Estimated by a model fitted to DFT

wurtzite ZnO [P63mc], Cd on Zn's site next to P on O's site by estimated HSE06 => E_b ((Cd_Zn-P_O)′ formed from Cd_Zn× + P_O′, energy released on pairing) 0.06 eV
monoclinic HfO₂ [#14], (As_Hf + Se_O) complex by estimated HSE06 => E_b (E_F at midgap, energy released on pairing) 1.46 eV
corundum (Al₂O₃), N-for-O substitution neighboring interstitial vanadium by ML-estimated HSE06 => E_b ((N_O-vanadiumᵢ)′ formed from N_O′ + vanadiumᵢ×, energy released on pairing) 0.43 eV
monoclinic ZrO2 [P21/c], Cl on O's site next to Hf on Zr's site by ML-HSE06 (remark: shallow levels aren't counted) => charge-state transition level (+3/+1) referenced to the VBM 0.53 eV
cubic Sc₂O₃ [#206], (Si_Sc + Cᵢ) complex by surrogate HSE06 (remark: shallow levels aren't counted) => charge-state transition level (-1/-3) under the CBM 0.33 eV
wurtzite AlN [P63mc], interstitial Cr next to interstitial H by estimated HSE06 => E_b (E_F at the CBM, energy released on pairing) 0.4 eV
beta-Ga₂O₃, (Cd_Ga + V_Ga) complex by ML-HSE06 (remark: shallow levels aren't counted) => charge-state transition level (+2/+1) referenced to the VBM 0.66 eV
4H-SiC, (Si_C + V_Si) complex by ML-HSE06 (remark: shallow levels aren't counted) => acceptor ionization energy (0/-1) 1.48 eV